Estimates, from a fitted model

Columns: ML-estimated band gap [eV]; ML-estimated volume per atom [Å³/atom]; ML-estimated thermal conductivity [W m⁻¹ K⁻¹]
Pr0.85Gd0.15AsO4 5.17, 13.37, 3.95
Ga1.5Sb0.5Se0.03 0.73, 22.2, 10.4
CaZrO1.2S1.8 2.85, 17.95, 2.79
Dy3AlNiS7 1.75, 20.0, 1.31
SnH5CI1.19Br1.81N2 2.01, 18.89, 1.04
NdVWO6 1.56, 12.46, 3.01
Cd0.15Mg0.85S 4.15, 18.37, 2.34
NdCuO3 0.64, 11.30, 4.54
ScCdTe3Ag 0.90, 28.6, 0.70
CsBaNdSe3 2.89, 35.0, 1.17
Ba0.7Sr0.3HfS3 2.04, 24.1, 1.15
cubic MnCdGa4S8 (F-43m) 3.06, 21.9, 1.86
LiAl0.1In0.9Se2 2.75, 25.4, 3.10
LaH2.668Si0.232 1.89, 12.85, 5.6
CsDySe4Si 2.66, 30.2, 0.79
AgGa0.93In0.07Te2 1.27, 29.9, 1.39
Gd0.98Yb0.02Cd4B3O10 3.81, 11.97, 2.22
Nb3LuO9 3.65, 12.03, 1.80
Ag6AsS5Br 1.39, 21.6, 0.236
K2HfO3 5.11, 17.56, 2.41
Y2S0.97Se0.03O2 4.55, 16.37, 8.0
Bi2Se2.21Te0.79 0.25, 29.9, 0.99
RbMn3O2 1.63, 15.77, 3.34
Cs3.88Rb0.12SnI6 2.95, 49.8, 0.287
Sm2SeBr4 2.98, 28.7, 0.64
H2KLaO8P2 7.75, 12.44, 2.01
LaSm2NbSb2O12 3.78, 13.61, 2.16
Ba3Pr3TaTe3O16 3.50, 16.61, 0.99
BaSr3Ta2O9 4.58, 15.55, 1.65
P-3 Mo3C9Se22 1.75, 26.2, 3.38
GdH2.37F0.63 2.84, 10.73, 3.51
RuSe0.5376S1.3824 1.24, 15.43, 13.2